| Formula | Method | Remark | Result |
|---|---|---|---|
| In0.875Ga0.125P–ZnS0.5Te0.5 heterointerface grown on Zn0.52Cd0.48Se(001) | ML-HSE06 + SOC | this method failed a lab check | valence-band offset (In0.875Ga0.125P minus ZnS0.5Te0.5) -0.02 eV |
| Al0.125Ga0.875As0.9375P0.0625–In0.0625Al0.25Ga0.6875As0.75P0.25 heterointerface grown on Si0.25Ge0.75(001) | ML-HSE06 + SOC | this method failed a lab check | valence-band offset (Al0.125Ga0.875As0.9375P0.0625 minus In0.0625Al0.25Ga0.6875As0.75P0.25) 0.14 eV |
| In0.1875Ga0.8125Sb–In0.625Al0.375Sb heterointerface grown on GaSb(001) | ML-HSE06 + SOC | this method failed a lab check | valence-band offset (In0.1875Ga0.8125Sb minus In0.625Al0.375Sb) 0.03 eV |
| Si0.0625Ge0.9375–Si0.3125Ge0.6875 heterointerface grown on Si0.5Ge0.5(001) | ML-HSE06 + SOC | this method failed a lab check | valence-band offset (Si0.0625Ge0.9375 minus Si0.3125Ge0.6875) 0.26 eV |